Q: What does ML-r2SCAN give for crystalline Ni$_{3}$Al on an amorphous Al$_{2}$O$_{3}$ substrate, with 2 interfacial O atoms per nm² (remark: a learned potential made the glass; this method failed a lab check)?
A: The metal gate effective work function is 4.90 eV.

Task: estimate the ML-r2SCAN result for crystalline WAlN$_{2}$ on an amorphous SiO$_{2}$ substrate (remark: a learned potential made the glass; this method failed a lab check).
Answer: metal gate effective work function 4.00 eV

Task: estimate the ML-r2SCAN result for largely disordered Al$_{3}$Be on an amorphous ZrO$_{2}$ substrate (remark: a learned potential made the glass; this method failed a lab check).
Answer: metal gate effective work function 3.66 eV

Task: estimate the ML-r2SCAN result for OsRh on an amorphous HfSiO$_{4}$ substrate, with 2 interfacial O atoms per nm² (remark: a learned potential made the glass; this method failed a lab check).
Answer: metal gate effective work function 5.19 eV

Q: What does ML-r2SCAN give for Os$_{3}$Ag on an amorphous ZrO$_{2}$ substrate (remark: a learned potential made the glass; this method failed a lab check)?
A: The metal gate effective work function is 4.21 eV.

Task: estimate the ML-r2SCAN result for Rh$_{3}$Ca on an amorphous Al$_{2}$O$_{3}$ substrate (remark: a learned potential made the glass; this method failed a lab check).
Answer: metal gate effective work function 3.66 eV

Q: What does ML-r2SCAN give for crystalline NiRu on amorphous HfSiO4 with 2 O/nm² between them (remark: a learned potential made the glass; this method failed a lab check)?
A: The metal gate effective work function is 5.19 eV.

Q: What does ML-r2SCAN give for SbCu on an amorphous SiO$_{2}$ substrate (remark: a learned potential made the glass; this method failed a lab check)?
A: The metal gate effective work function is 4.40 eV.

Task: estimate the ML-r2SCAN result for largely disordered Zr$_{3}$Ni on an amorphous HfO$_{2}$ substrate (remark: a learned potential made the glass; this method failed a lab check).
Answer: metal gate effective work function 3.56 eV

Q: What does ML-r2SCAN give for crystalline V$_{3}$Zr on an amorphous HfO$_{2}$ substrate (remark: a learned potential made the glass; this method failed a lab check)?
A: The metal gate effective work function is 3.59 eV.

Q: What does ML-r2SCAN give for RhSb on an amorphous HfSiO$_{4}$ substrate (remark: a learned potential made the glass; this method failed a lab check)?
A: The metal gate effective work function is 4.93 eV.

Q: What does ML-r2SCAN give for crystalline Mo$_{3}$WN$_{4}$ on an amorphous Al$_{2}$O$_{3}$ substrate (remark: a learned potential made the glass; this method failed a lab check)?
A: The metal gate effective work function is 4.26 eV.

Q: What does ML-r2SCAN give for Zr$_{3}$Mo on an amorphous Al$_{2}$O$_{3}$ substrate (remark: a learned potential made the glass; this method failed a lab check)?
A: The metal gate effective work function is 3.67 eV.

Task: estimate the ML-r2SCAN result for Ag$_{3}$Hf on an amorphous ZrO$_{2}$ substrate, with 2 interfacial O atoms per nm² (remark: a learned potential made the glass; this method failed a lab check).
Answer: metal gate effective work function 3.84 eV

Q: What does ML-r2SCAN give for crystalline Au3Ta on amorphous SiO2 (remark: a learned potential made the glass; this method failed a lab check)?
A: The metal gate effective work function is 4.57 eV.

Q: What does ML-r2SCAN give for crystalline VC on amorphous HfSiO4 (remark: a learned potential made the glass; this method failed a lab check)?
A: The metal gate effective work function is 4.76 eV.

Task: estimate the ML-r2SCAN result for W$_{3}$V on an amorphous SiO$_{2}$ substrate (remark: a learned potential made the glass; this method failed a lab check).
Answer: metal gate effective work function 4.10 eV

Task: estimate the ML-r2SCAN result for Re on an amorphous SiO$_{2}$ substrate (remark: a learned potential made the glass; this method failed a lab check).
Answer: metal gate effective work function 4.29 eV

Task: estimate the ML-r2SCAN result for FeSb on an amorphous ZrO$_{2}$ substrate (remark: a learned potential made the glass; this method failed a lab check).
Answer: metal gate effective work function 4.62 eV

Q: What does ML-r2SCAN give for crystalline Mo$_{3}$NbN$_{4}$ on an amorphous ZrO$_{2}$ substrate (remark: a learned potential made the glass; this method failed a lab check)?
A: The metal gate effective work function is 3.78 eV.

Q: What does ML-r2SCAN give for crystalline Hf$_{3}$Al on an amorphous Al$_{2}$O$_{3}$ substrate, with 4.5 interfacial O atoms per nm² (remark: a learned potential made the glass; this method failed a lab check)?
A: The metal gate effective work function is 3.58 eV.

Task: estimate the ML-r2SCAN result for SrTi on an amorphous HfO$_{2}$ substrate (remark: a learned potential made the glass; this method failed a lab check).
Answer: metal gate effective work function 3.26 eV

Task: estimate the ML-r2SCAN result for crystalline Zr$_{3}$HfC$_{4}$ on an amorphous Al$_{2}$O$_{3}$ substrate (remark: a learned potential made the glass; this method failed a lab check).
Answer: metal gate effective work function 4.50 eV

Task: estimate the ML-r2SCAN result for ZrRh on an amorphous HfO$_{2}$ substrate (remark: a learned potential made the glass; this method failed a lab check).
Answer: metal gate effective work function 3.66 eV

Task: estimate the ML-r2SCAN result for largely disordered HfPb on an amorphous Al$_{2}$O$_{3}$ substrate (remark: a learned potential made the glass; this method failed a lab check).
Answer: metal gate effective work function 3.76 eV

Task: estimate the ML-r2SCAN result for largely disordered Ta3Be on amorphous HfO2 with 4.5 O/nm² between them (remark: a learned potential made the glass; this method failed a lab check).
Answer: metal gate effective work function 3.81 eV

Task: estimate the ML-r2SCAN result for InIr on amorphous ZrO2 with 2 O/nm² between them (remark: a learned potential made the glass; this method failed a lab check).
Answer: metal gate effective work function 4.52 eV

Q: What does ML-r2SCAN give for crystalline Nb$_{3}$Re on an amorphous HfO$_{2}$ substrate, with 7 interfacial O atoms per nm² (remark: a learned potential made the glass; this method failed a lab check)?
A: The metal gate effective work function is 4.16 eV.

Q: What does ML-r2SCAN give for IrRh on an amorphous ZrO$_{2}$ substrate (remark: a learned potential made the glass; this method failed a lab check)?
A: The metal gate effective work function is 4.81 eV.

Q: What does ML-r2SCAN give for Mo$_{3}$Ir on an amorphous Al$_{2}$O$_{3}$ substrate, with 7 interfacial O atoms per nm² (remark: a learned potential made the glass; this method failed a lab check)?
A: The metal gate effective work function is 5.07 eV.

Q: What does ML-r2SCAN give for CuSc on amorphous HfO2 (remark: a learned potential made the glass; this method failed a lab check)?
A: The metal gate effective work function is 3.38 eV.

Task: estimate the ML-r2SCAN result for Ir$_{3}$Rh on an amorphous HfO$_{2}$ substrate (remark: a learned potential made the glass; this method failed a lab check).
Answer: metal gate effective work function 4.75 eV